Approximate values from a learned model for known or invented materials (not first-principles results)

According to ML-r²SCAN, a dilute Hf solute in Ir (Fm-3m) has a solution energy E_sol (elemental solute reference) of -2.50 eV. According to ML-r²SCAN, a dilute P dopant in bcc tungsten has a solution energy E_sol (elemental solute reference) of 1.39 eV. According to ML-r²SCAN, a dilute Si dopant in palladium (Pd) (P6₃/mmc, no. 194) has a solution energy E_sol (elemental solute reference) of -1.85 eV. According to ML-r²SCAN, a dilute V dopant in ruthenium (Ru) (P6₃/mmc, no. 194) has a solution energy E_sol (elemental solute reference) of -0.66 eV. At the ML-r2SCAN+rVV10 level, a dilute As solute in Zr (R-3m) shows a solution energy E_sol (elemental solute reference) of -1.49 eV. According to ML-r²SCAN, a dilute Hf dopant in A15 tantalum has a solution energy E_sol (elemental solute reference) of 0.40 eV. According to ML-r²SCAN, a dilute Al solute in Ti (P63/mmc) has a solution energy E_sol (elemental solute reference) of -1.01 eV. According to ML-r²SCAN, a dilute Ag dopant in fcc platinum has a solution energy E_sol (elemental solute reference) of 0.06 eV.